Estimates, from a fitted model

The room-temperature ML-estimated index n in Mg0.0245Ca0.0105Zr0.035Al0.93N is 2.16.
The room-temperature ML-estimated index n in Na3 Nb3 O13 Zr2 is 1.95.